Output of a DFT surrogate for possibly hypothetical materials (not first-principles results):

[ML-DFT (r2SCAN)] Pb₃CdS₄ (space group R3̄m, #166): estimated bandgap = 0.8 eV